# Predictions of a model fitted to DFT for known or invented materials

Calculations on RbCaAu<sub>10</sub> in Pmmm with ML-r²SCAN yield an intrinsic resistivity at 300 K of 14.4 μΩ·cm.
Calculations on Gd₂SnGeRh₈W in #71 with ML-GGA-PBEsol yield an intrinsic resistivity at 300 K of 47 μΩ·cm.
With ML-PBEsol with spin–orbit coupling, we obtain for ThPd<sub>2</sub>S<sub>2</sub> in I4/mmm an intrinsic resistivity at 300 K of 68 μΩ·cm.
With ML-r²SCAN, we obtain for HgTl<sub>2</sub> in I4/mmm an intrinsic resistivity at 300 K of 26.3 μΩ·cm.
With ML-r²SCAN, we obtain for Zr4ZnN3 in R-3m an intrinsic resistivity at 300 K of 67 μΩ·cm.
With ML-r²SCAN, we obtain for Cs<sub>2</sub>Pb<sub>3</sub> in Pmn2<sub>1</sub> an intrinsic resistivity at 300 K of 124 μΩ·cm.
Calculations on SrAuAl<sub>2</sub> in Cmcm with ML-r²SCAN yield an intrinsic resistivity at 300 K of 18.5 μΩ·cm.
Calculations on Fe3Co4Pd8Pt9 in C2 with ML-GGA-PBEsol yield an intrinsic resistivity at 300 K of 11.5 μΩ·cm.
With ML-GGA-PBEsol, we obtain for Ru<sub>2</sub>Ni in Cmmm an intrinsic resistivity at 300 K of 14.4 μΩ·cm.
Calculations on Fe<sub>3</sub>Bi in P6<sub>3</sub>/mmc with ML-r²SCAN yield an intrinsic resistivity at 300 K of 31.8 μΩ·cm.
With ML-GGA-PBEsol, we obtain for cubic perovskite SrCuO<sub>3</sub> an intrinsic resistivity at 300 K of 21.7 μΩ·cm.
With ML-r²SCAN, we obtain for ScWGe₂ in Pnnm, no. 58 an intrinsic resistivity at 300 K of 72 μΩ·cm.
With ML-r²SCAN, we obtain for SrRh2Y2 in I4/mmm an intrinsic resistivity at 300 K of 22.5 μΩ·cm.
Calculations on Ba2Ag5Zn4 in C2/m with ML-r²SCAN yield an intrinsic resistivity at 300 K of 48 μΩ·cm.
With ML-r²SCAN, we obtain for CaPd<sub>2</sub>Ge<sub>2</sub> in I4/mmm an intrinsic resistivity at 300 K of 22.5 μΩ·cm.
Calculations on ONi<sub>13</sub> in Fm-3c with ML-GGA-PBEsol yield an intrinsic resistivity at 300 K of 9.6 μΩ·cm.
Calculations on HoMo<sub>2</sub>AlO<sub>2</sub> in P6<sub>3</sub>/mmc with ML-r²SCAN yield an intrinsic resistivity at 300 K of 46.4 μΩ·cm.
With ML-GGA-PBEsol, we obtain for Mg<sub>9</sub>V<sub>6</sub>Zn<sub>27</sub>Ga<sub>14</sub> in I4mm an intrinsic resistivity at 300 K of 61 μΩ·cm.
With ML-GGA-PBEsol, we obtain for SrCo<sub>8</sub>N<sub>2</sub>O in Fm-3m an intrinsic resistivity at 300 K of 63 μΩ·cm.
With ML-PBEsol with spin–orbit coupling, we obtain for Zr<sub>6</sub>CuBi<sub>2</sub> in P-62m an intrinsic resistivity at 300 K of 60 μΩ·cm.
Calculations on PrMgIn<sub>3</sub> in Cmcm with ML-r²SCAN yield an intrinsic resistivity at 300 K of 32.9 μΩ·cm.
With ML-r²SCAN, we obtain for Ba8La4Zn3Ge6Pt3 in P4/nmm an intrinsic resistivity at 300 K of 174 μΩ·cm.
With ML-GGA-PBEsol, we obtain for Fe3Ir in Pna21 an intrinsic resistivity at 300 K of 29.2 μΩ·cm.
Calculations on Th<sub>2</sub>ZrP<sub>3</sub> in P-3m1 with ML-PBEsol with spin–orbit coupling yield an intrinsic resistivity at 300 K of 20.1 μΩ·cm.
With ML-r²SCAN, we obtain for SrS<sub>2</sub>Mg<sub>2</sub> in P4/nmm an intrinsic resistivity at 300 K of 33.9 μΩ·cm.
Calculations on HfTa<sub>2</sub>B<sub>6</sub> in Immm with ML-r²SCAN yield an intrinsic resistivity at 300 K of 10.8 μΩ·cm.
With ML-GGA-PBEsol, we obtain for Rb<sub>4</sub>V<sub>8</sub>Ga<sub>9</sub>Ag<sub>3</sub> in P6/mmm an intrinsic resistivity at 300 K of 100 μΩ·cm.
Calculations on MoFe<sub>2</sub> in P-62c with ML-r²SCAN yield an intrinsic resistivity at 300 K of 67 μΩ·cm.
Calculations on Ba<sub>8</sub>Cr<sub>14</sub>CuGe<sub>15</sub> in C2/m with ML-r²SCAN yield an intrinsic resistivity at 300 K of 191 μΩ·cm.
Calculations on Sc2B in Pmmm with ML-r²SCAN yield an intrinsic resistivity at 300 K of 69 μΩ·cm.
With ML-r²SCAN, we obtain for Sc<sub>2</sub>NiZn<sub>3</sub> in R-3m an intrinsic resistivity at 300 K of 21.9 μΩ·cm.
Calculations on Co<sub>7</sub>BP<sub>3</sub>Pt<sub>2</sub>Rh<sub>21</sub>Au<sub>6</sub> in Cmcm with ML-r²SCAN yield an intrinsic resistivity at 300 K of 33.7 μΩ·cm.